Machine-learning estimates, not calculations

{"formula": "Fm-3m ZrC (100)/I4/mcm Hf2Ge (211) interface", "xc": "estimated r²SCAN+rVV10", "work per unit area to separate the interface into two free surfaces [J m-2]": 2.4}
{"formula": "P6/mmm YSi2 (10-10)/Fm-3m PbF2 (110) interface", "xc": "estimated r²SCAN+rVV10", "remark": "this method failed a lab check: work of separation", "work per unit area to separate the interface into two free surfaces [J m-2]": 0.3}